Machine-learning estimates, not calculations

P6222 NbGe2(10-10) on Pa-3 PdSb2(100); ML-r2SCAN+rVV10; interfacial work of separation: 1.9 J m⁻²
P63/mmc Tm(0001) on R3m Sb2TeSe2(0001); ML-r2SCAN+rVV10 (remark: this method failed a lab check: work of separation); interfacial work of separation: 2.1 J m⁻²
Fm-3m Ir(111) on P-3m1 La2O3(0001); ML-r2SCAN+rVV10 (remark: this method failed a lab check: work of separation); interfacial work of separation: 1.4 J m⁻²
SrTl (110)/CuGaSe2 (110) interface; ML-r2SCAN+rVV10 (remark: this method failed a lab check: work of separation); interfacial work of separation: 1.3 J m⁻²
BaAg2 (011)/CuInSe2 (110) interface; ML-r2SCAN+rVV10 (remark: this method failed a lab check: work of separation); interfacial work of separation: 1.2 J m⁻²
R-3m NaLuS2(10-14) on Pnma CaH2(011); ML-r2SCAN+rVV10; interfacial work of separation: 0.8 J m⁻²
Pnma LaScO3(100) on Pnma YScO3(100); ML-r2SCAN+rVV10; interfacial work of separation: 3.1 J m⁻²
I41/amd TiO2(101) on Ama2 Sr2GeSe4(010); ML-r2SCAN+rVV10; interfacial work of separation: 0.7 J m⁻²
interface between Al (001) and Zr-terminated aluminium diboride-type ZrB2 (0001); ML-r2SCAN+rVV10 (remark: this method has passed no lab check, and failed one on pairs that react); interfacial work of separation: 3.9 J m⁻²
Zr2Ni (110)/TaB (001) interface; ML-r2SCAN+rVV10; interfacial work of separation: 4.7 J m⁻²
Na (110)/ThRh3 (100) interface; ML-r2SCAN+rVV10; interfacial work of separation: 1.7 J m⁻²
Fd-3m LiGa(111) on F-43m BN(111)B; ML-r2SCAN+rVV10 (remark: this method failed a lab check: work of separation); interfacial work of separation: 2.1 J m⁻²